Estimates, from a fitted model

Table. ML-estimated band gap [eV].
Ba2FeSbO6: 2.13
SrSiP2: 1.94
SrBaGe: 0.72
ZnCo2P2H18O18: 3.65
Li3AlAg3B3O9: 3.25
Mg2.94As2Ni0.06: 1.79
Sn2Sb2Te5: 0.45
Y0.85La0.15VO4: 3.61
Al0.99Ga0.01As: 2.23
Fe0.89Na0.11S: 0.71
HHgBiSe3 (P21/c, monoclinic): 1.26
Rb2B2P2O9 (P-1, triclinic): 7.57
TiSb0.01Ru0.99O4: 0.76
KTbSe2 (R-3m, rhombohedral): 3.02
NiW0.25Mo0.75O4 (P2/c): 1.92
Mg3CdSiSb2As2: 1.16
HfS0.3Se1.7: 1.24
Sr5CaGa2HgTe10: 1.20
Cu2SiMo3O10: 1.02
K2FeSb6Pt2: 0.26
CuAlTe1.5Se0.5: 2.16
Cs2FeSi3S8: 2.50
K0.95Rb0.05InS2: 3.15
Pb0.9Ba0.1WO4: 4.09